triclinic C$_{10}$H$_{10}$Cl$_{4}$CuN$_{2}$S [P$\bar{1}$] | ML-r2SCAN+rVV10 | rigidity modulus 6.7 GPa
cubic RhIrZnGe [F$\bar{4}$3m] | ML-r2SCAN meta-GGA | rigidity modulus 47.9 GPa
orthorhombic Ti$_{4}$Sb$_{3}$Au$_{2}$O$_{9}$ [Cmmm] | ML-r2SCAN meta-GGA | rigidity modulus 45.2 GPa
Rb2SiTe2Se [C2/m] | ML-r2SCAN meta-GGA | rigidity modulus 5.1 GPa
orthorhombic PbSr$_{2}$O$_{4}$ [Ama2] | ML-r2SCAN+rVV10 | rigidity modulus 45.3 GPa
Nb12Fe7B16 [P-6m2] | ML-r2SCAN meta-GGA | rigidity modulus 171 GPa
tetragonal CaNdY$_{2}$Ga [P4/mmm] | ML-r2SCAN meta-GGA | rigidity modulus 27.1 GPa
rhombohedral Ca$_{4}$AuBi$_{2}$ [R$\bar{3}$m] | ML-r2SCAN+rVV10 | rigidity modulus 18.4 GPa
monoclinic Rb$_{8}$Nb$_{3}$Al$_{2}$CuO$_{15}$ [P2$_{1}$/c] | ML-r2SCAN+U | rigidity modulus 17.9 GPa
tetragonal La$_{2}$AgHf$_{7}$ [P4mm] | ML-r2SCAN meta-GGA | rigidity modulus 38.6 GPa
orthorhombic Fe$_{2}$Hg$_{15}$Te$_{3}$Pd$_{10}$ [Pnnm] | ML-r2SCAN+rVV10 | rigidity modulus 22.7 GPa
orthorhombic Sr$_{4}$Y$_{7}$CuRh$_{7}$Au$_{4}$ [Ima2] | ML-r2SCAN meta-GGA | rigidity modulus 26.5 GPa
tetragonal V$_{5}$Cu$_{3}$SnO$_{14}$ [P4/m] | ML-r2SCAN+U | rigidity modulus 86 GPa
Hf3V4Ga3Sb6N5 [P4] | ML-r2SCAN meta-GGA | rigidity modulus 44.5 GPa
orthorhombic ZrNb$_{2}$H$_{6}$ [Immm] | ML-r2SCAN meta-GGA | rigidity modulus 57 GPa
InSiSnC19N4 [P2] | ML-r2SCAN+rVV10 | rigidity modulus 68 GPa
orthorhombic LuAu$_{3}$ [Pmmn] | ML-r2SCAN meta-GGA | rigidity modulus 34.5 GPa
Bi6IrO12 [R3] | ML-r2SCAN meta-GGA | rigidity modulus 26.1 GPa
ZrTiAl [P63/mmc] | ML-r2SCAN+rVV10 | rigidity modulus 70 GPa
hexagonal YAuS$_{2}$ [P6$_{3}$/mmc] | ML-HSE06 hybrid DFT | rigidity modulus 13.1 GPa
monoclinic CaYPtGe$_{2}$ [C2/m] | ML-r2SCAN meta-GGA | rigidity modulus 47.7 GPa
Ba2MnIrO6 [Fm-3m] | ML-r2SCAN meta-GGA | rigidity modulus 65 GPa
In2Cu5Ni3Sn5 [P63/mmc] | ML-r2SCAN meta-GGA | rigidity modulus 44.9 GPa
hexagonal Mg$_{3}$IrGa$_{3}$Si$_{2}$ [P$\bar{6}$2m] | ML-r2SCAN meta-GGA | rigidity modulus 39.1 GPa
Ba4Ce3O9(O2) [P-1] | ML-r2SCAN meta-GGA | rigidity modulus 40.6 GPa
rhombohedral Li$_{2}$Nd$_{2}$Ge$_{3}$ [R$\bar{3}$m] | ML-r2SCAN+rVV10 | rigidity modulus 46.2 GPa
triclinic La$_{8}$Al$_{5}$B$_{6}$Br$_{4}$ [P$\bar{1}$] | ML-r2SCAN meta-GGA | rigidity modulus 32.2 GPa
triclinic ScMn(BO$_{3}$)$_{2}$ [P$\bar{1}$] | ML-r2SCAN+U | rigidity modulus 81 GPa
La4CNF2 [P2/m] | ML-r2SCAN meta-GGA | rigidity modulus 47.6 GPa
triclinic Mn$_{13}$(P$_{6}$S$_{12}$)$_{2}$(SH)$_{14}$ [P$\bar{1}$] | ML-r2SCAN+U+rVV10 | rigidity modulus 12.7 GPa
monoclinic SmBi$_{3}$B$_{4}$Se$_{2}$S$_{10}$ [P2$_{1}$/m] | ML-r2SCAN+rVV10 | rigidity modulus 23.5 GPa
tetragonal CuMoTeO$_{6}$ [P$\bar{4}$2$_{1}$m] | ML-r2SCAN+U+rVV10 | rigidity modulus 36.9 GPa